Output of a DFT surrogate (not simulated directly)

At the ML-r2SCAN+rVV10 level, MoO2Br2 in Cmcm (at 300 K) shows a lattice thermal conductivity along the c axis of 2.36 W/m·K. According to ML-DFT (r2SCAN), LaMoN3 in Cmcm, orthorhombic (T = 300 K) has a lattice thermal conductivity along the c axis of 9.2 W/m·K. At the ML-DFT (r2SCAN) level, YInN2 in R-3m, rhombohedral (T = 300 K) shows a lattice thermal conductivity along the c axis of 10.2 W/m·K. At the ML-r2SCAN+rVV10 level, KScTe2 in R-3m, rhombohedral (T = 300 K) shows a lattice thermal conductivity along the c axis of 2.28 W/m·K.